Surrogate-model predictions

Calculations on the Si-on-O substitution as a nearest neighbour of Zn on the Al sublattice in α-Al2O3 with ML-predicted HSE06 yield a neutral-state association energy of 3.12 eV. Calculations on substitutional Y on the Si sublattice beside C substituting for Si in α-quartz SiO2 with ML-predicted HSE06 yield an equilibrium binding energy at the valence band's top of 0.84 eV. With surrogate HSE06, we obtain for the nearest-neighbour pair of S at a site normally held by O and Ba at a site normally held by In in c-In2O3 a binding energy, neutral complex from neutral partners of 1.08 eV. Calculations on the 1NN complex of the C_Ge substitutional defect with one K atom in an interstitial position in diamond-cubic Ge with ML-predicted HSE06 yield a fixed-charge binding energy for C_Ge(0) + K_i(+1) → C_Ge–K_i(+1) of -0.05 eV.